Approximate values from a learned model

ML-r²SCAN gives glassy Si₀.₇₁Y₀.₂₁Ta₀.₀₈Ox (remark: a learned potential made the glass) a formation energy of -3.1 eV/atom.

ML-r2SCAN+D3 predicts that glassy arsenic-tellurium (20 at.% As and 80 at.% Te) (remark: a learned potential made the glass) has a formation energy of 0.1 eV/atom.

ML-r²SCAN predicts that amorphous Al70Sr23Si7 oxide (remark: a learned potential made the glass) has a formation energy of -3.2 eV/atom.

ML-r²SCAN gives glassy tantalum silicon oxynitride (Ta₀.₆₆Si₀.₃₄O₁.₆₃₇N₀.₄₆₂) (remark: a learned potential made the glass) a formation energy of -2.4 eV/atom.

ML-r2SCAN+D3 gives glassy Se₀.₆Ge₀.₂₃S₀.₁₇ (remark: a learned potential made the glass) a formation energy of -0.1 eV/atom.

ML-r²SCAN gives glassy Al₀.₄₂Sc₀.₄Si₀.₁₃Ti₀.₀₅Ox (remark: a learned potential made the glass) a formation energy of -3.3 eV/atom.

ML-r²SCAN gives amorphous La57Al43 oxide (remark: a learned potential made the glass) a formation energy of -3.4 eV/atom.

ML-r2SCAN+D3 predicts that glassy Te₀.₅₈As₀.₃₇Sn₀.₀₅ (remark: a learned potential made the glass) has a formation energy of 0.1 eV/atom.

ML-r2SCAN+D3 predicts that glassy Te₀.₅₉As₀.₁₈Ge₀.₁₄Si₀.₀₉ (remark: a learned potential made the glass) has a formation energy of 0.1 eV/atom.

ML-r²SCAN gives amorphous Sc43La37Sb20 oxynitride with 31% N (remark: a learned potential made the glass) a formation energy of -2.5 eV/atom.

ML-r²SCAN gives amorphous Mg53Y22Ta19As6 oxide (remark: a learned potential made the glass) a formation energy of -3.0 eV/atom.

ML-r²SCAN gives amorphous S49Ti37Sc14 oxynitride with 33% N (remark: a learned potential made the glass) a formation energy of -2.0 eV/atom.

ML-r2SCAN+D3 gives glassy Se₀.₈₇As₀.₁₃ (remark: a learned potential made the glass) a formation energy of 0.1 eV/atom.

ML-r2SCAN+D3 gives amorphous Ga5Se11S84 (remark: a learned potential made the glass) a formation energy of 0.0 eV/atom.

ML-r2SCAN+D3 predicts that glassy Se₀.₅₃As₀.₃₇Sb₀.₁ (remark: a learned potential made the glass) has a formation energy of 0.0 eV/atom.

ML-r²SCAN predicts that amorphous Mg61As39 oxynitride with 12% N (remark: a learned potential made the glass) has a formation energy of -2.3 eV/atom.

ML-r2SCAN+D3 gives glassy Te₀.₅₄Ge₀.₃₄Se₀.₁₂ (remark: a learned potential made the glass) a formation energy of 0.0 eV/atom.

ML-r²SCAN predicts that glassy titanium silicon strontium oxynitride (Ti₀.₄₈Si₀.₄₆Sr₀.₀₆O₁.₁₈₁N₀.₅₀₆) (remark: a learned potential made the glass) has a formation energy of -2.4 eV/atom.

ML-r²SCAN predicts that glassy Y₀.₄₆Si₀.₂₆Al₀.₁₅Ta₀.₁₃Ox (remark: a learned potential made the glass) has a formation energy of -3.4 eV/atom.

ML-r2SCAN+D3 predicts that amorphous As7Ge6S84Te3 (remark: a learned potential made the glass) has a formation energy of 0.0 eV/atom.

ML-r²SCAN gives amorphous silicon magnesium titanium oxynitride (Mg/(Si+Mg+Ti) = 0.29, Ti/(Si+Mg+Ti) = 0.07, N/(N+O) = 0.09) (remark: a learned potential made the glass) a formation energy of -2.7 eV/atom.

ML-r²SCAN predicts that glassy Si₀.₆₁Ta₀.₃₃Al₀.₀₆Ox (remark: a learned potential made the glass) has a formation energy of -2.9 eV/atom.

ML-r²SCAN predicts that glassy silicon tantalum lanthanum oxynitride (Si₀.₈₆Ta₀.₁₁La₀.₀₃O₁.₀₄₁N₀.₆₆₆) (remark: a learned potential made the glass) has a formation energy of -2.1 eV/atom.

ML-r2SCAN+D3 predicts that glassy Se₀.₆₂Si₀.₂₄S₀.₁₄ (remark: a learned potential made the glass) has a formation energy of -0.3 eV/atom.

ML-r2SCAN+D3 gives amorphous Sb42Te58 (remark: a learned potential made the glass) a formation energy of 0.0 eV/atom.

ML-r2SCAN+D3 gives glassy Te₀.₇₃Sb₀.₁₄Se₀.₁₃ (remark: a learned potential made the glass) a formation energy of 0.1 eV/atom.

ML-r²SCAN predicts that glassy Al₀.₄₄Si₀.₃₈Y₀.₁Sr₀.₀₈Ox (remark: a learned potential made the glass) has a formation energy of -3.1 eV/atom.

ML-r²SCAN gives glassy Si₀.₅₇Al₀.₃Sr₀.₁₃Ox (remark: a learned potential made the glass) a formation energy of -3.1 eV/atom.

ML-r²SCAN gives amorphous Y51Si30Al19 oxide (remark: a learned potential made the glass) a formation energy of -3.4 eV/atom.

ML-r2SCAN+D3 gives glassy Te₀.₅Se₀.₂₃Ge₀.₁₈Ga₀.₀₉ (remark: a learned potential made the glass) a formation energy of -0.1 eV/atom.

ML-r2SCAN+D3 predicts that glassy S₀.₇₄Sb₀.₁₅Ga₀.₁₁ (remark: a learned potential made the glass) has a formation energy of -0.2 eV/atom.

ML-r2SCAN+D3 predicts that glassy Se₀.₄₆As₀.₂₂S₀.₁₄Ge₀.₁₁Si₀.₀₇ (remark: a learned potential made the glass) has a formation energy of -0.2 eV/atom.